# ML estimates for known or invented materials (not first-principles results)

We ran ML-r²SCAN+rVV10 on cubic SiGe(110) covered by cubic C(111) (remark: this method failed a lab check) and found that its work of separation is 4.55 J/m².
We ran ML-r²SCAN+rVV10 on hexagonal WS2(0001) covered by orthorhombic Na2PtO2(001) (remark: this method failed a lab check) and found that its work of separation is 0.48 J/m².